Estimates for ideal, clean interfaces

With ML-estimated r2SCAN+rVV10, we obtain for the LaCuO₃ (01-12)/YI₃ (0001) interface (remark: this method failed a lab check: work of separation) an interface separation energy of 0.33 J m⁻². With ML-estimated r2SCAN+rVV10, we obtain for the InGaAs₂ (001) [zincblende (100)]/cubic CuI (100) interface an interface separation energy of 1.09 J m⁻². Calculations on the HfH₂ (101)/TbZn (110) interface with ML-estimated r2SCAN+rVV10 yield an interface separation energy of 2.21 J m⁻². Calculations on Pmn21 WTe2(001) on Pm-3m MgAu(110) with ML-estimated r2SCAN+rVV10 yield an interface separation energy of 0.66 J m⁻². With ML-estimated r2SCAN+rVV10, we obtain for the NbSe₃ (001)/GaSb (110) interface (remark: this method failed a lab check: work of separation) an interface separation energy of 0.4 J m⁻². With ML-estimated r2SCAN+rVV10, we obtain for the Cr₃Si (110)/Nb₆C₅ (110) interface an interface separation energy of 5.75 J m⁻². Calculations on LaPO₄ (010) with a Zn (0001) overlayer with ML-estimated r2SCAN+rVV10 (remark: this method failed a lab check: a work of adhesion's change between two substrates) yield a work of interfacial separation per unit area of 0.38 J m⁻². Calculations on the CaH₂ (001)/Sm₂O₂S (0001) interface with ML-estimated r2SCAN+rVV10 yield an interface separation energy of 1.08 J m⁻². Calculations on the RbLuSe₂ (0001)/Ag₂BaGeS₄ (100) interface with ML-estimated r2SCAN+rVV10 yield an interface separation energy of 0.33 J m⁻². With ML-estimated r2SCAN+rVV10, we obtain for the Li (110)/Nb₅Ge₃ (101) interface an interface separation energy of 1.97 J m⁻². With ML-estimated r2SCAN+rVV10, we obtain for the LaSn₃ (110)/KMgF₃ (100) interface (remark: this method failed a lab check: work of separation) an interface separation energy of 0.62 J m⁻². Calculations on the Sr₂Ru₃O₁₀ (100)/rhombohedral MoS₂ (0001) interface with ML-estimated r2SCAN+rVV10 (remark: this method failed a lab check: work of separation) yield an interface separation energy of 0.39 J m⁻². Calculations on the NbRu (101)/TiGa₃ (001) interface with ML-estimated r2SCAN+rVV10 yield an interface separation energy of 3.85 J m⁻². Calculations on the Ta₂N (11-2-1)/PrCd (111) interface with ML-estimated r2SCAN+rVV10 yield an interface separation energy of 2.71 J m⁻². With ML-estimated r2SCAN+rVV10, we obtain for the ZrW₂ (100)/CaS (100) interface (remark: this method failed a lab check: work of separation) an interface separation energy of 1.37 J m⁻². With ML-estimated r2SCAN+rVV10, we obtain for the Fe (100)/NdSe₂ (100) interface (remark: this method failed a lab check: work of separation) an interface separation energy of 1.89 J m⁻².